According to ML-r²SCAN+rVV10 with HSE06 band edges, a KZnF3(110)/SnSe(010) [Cmcm] stack has a valence band offset of KZnF3 with respect to SnSe of -4.68 eV.
According to ML-r2SCAN meta-GGA, SnP3 on a BeTe(110) substrate has an energy per unit interface area of 0.73 J m⁻².
At the ML-r2SCAN meta-GGA level, YCo5 on an InGaAs2(110) substrate shows an energy per unit interface area of 0.36 J m⁻².
At the ML-r2SCAN meta-GGA level, the (100) face of tetragonal Cd2Y6Te10Se [I4/mmm] shows an ionization potential (IP) of 5.10 eV.